Estimates, from a fitted model

# ML-estimated thermal conductivity [W m⁻¹ K⁻¹]; ML-estimated Debye θ [kelvin]; ML-estimated bulk modulus [GPa]
Zn0.36Mg0.64Te, 3.7, 203, 42.0
VNaH4O5, 1.7, 391, 31.2
Pd2KI5, 0.80, 108, 14.1
ZnBe2P2, 8, 550, 90
Y0.99Lu0.01PO4, 10, 563, 146
Rb12I2O13, 0.9, 210, 34.8
Cs2Cl4O11, 1.2, 170, 11.7
Sr4CeP12, 1.6, 319, 47.3
VLa3Te7, 0.76, 191, 48.5
BaCS3, 1.1, 206, 26.2
Hg2AgGaTe4, 0.9, 152, 40.3
CuCr1.84Sn0.16S4, 2.0, 333, 95
Pb2NaBr5, 0.39, 127, 18.0
Ba3Fe2Ag6Ge3Se14, 0.43, 180, 42.0
cubic Ga5Sc3O12 (Ia-3d, #230), 8.0, 630, 189
PPdSc, 5.4, 393, 145
ZnSiSb2, 13, 280, 59
Zn2SrF6, 2.6, 348, 69
Fe0.5Sb0.5Se2, 2.0, 208, 35.4
Ho1.98Co0.02S3, 1.8, 286, 84
Tb2As7Rh12, 5.7, 295, 174
BaAs2O6, 4.9, 413, 91
CoSbPt, 14, 255, 165
NdK2Si5IO12, 1.6, 388, 56
Sb1.7Cr0.3Te3, 0.9, 168, 36.9
Na2HgGe2Te6, 0.50, 129, 20.1
Y2Ni2P3, 13, 424, 124
Gd2C2O7, 2.2, 423, 108
Rb0.95Cs0.05PS2, 1.1, 168, 13.9
Sn2Fe2Mn, 6.5, 299, 78
Cd6Sr3Sb8As2, 0.8, 188, 42.8
BeAl1.97Cr0.03O4, 27, 1039, 241